Estimates from a network trained on simulations for known or invented materials (not calculations):

With ML-r2SCAN+U, we obtain for Ni2CaF6(11-20) surface (space group P-31m, #162) an E_surf of 0.8 J/m².
Calculations on PtP2O7(100) surface (space group P21/c, #14) with ML-r2SCAN+U+rVV10 yield an E_surf of 1.1 J/m².
Calculations on BeCdSi2P4(110) surface (space group I-4, #82) with ML-DFT (r2SCAN) yield an E_surf of 0.9 J/m².
Calculations on VTe2I2(110) surface (space group C2/m, #12) with ML-r2SCAN+D4 yield an E_surf of 0.1 J/m².
With ML-DFT (r2SCAN), we obtain for Ti4Ca4O11(100) surface (space group P1, #1) an E_surf of 1.2 J/m².
With ML-DFT (PBEsol), we obtain for NiHf4GeC2(0001) surface (space group P-6m2, #187) an E_surf of 2.0 J/m².
Calculations on CdMg2SeS2(110) surface (space group Cmc21, #36) with ML-DFT (r2SCAN) yield an E_surf of 0.5 J/m².
With ML-DFT (r2SCAN), we obtain for RhMn3Se6(02-21) surface (space group R3, #146) an E_surf of 0.5 J/m².
With ML-DFT (r2SCAN), we obtain for Mo2Na2O7(11-1) surface (space group C2/m, #12) an E_surf of 0.3 J/m².
Calculations on PdNi2Dy16O29(301) surface (space group Imma, #74) with ML-DFT (r2SCAN) yield an E_surf of 1.2 J/m².
With ML-DFT (r2SCAN), we obtain for the (001) surface of TaSn2Bi2Te4Pb (space group Cm) an E_surf of 0.2 J/m².
Calculations on the (110) surface of LaS2 (space group P4/nmm) with ML-r2SCAN+rVV10 yield an E_surf of 0.7 J/m².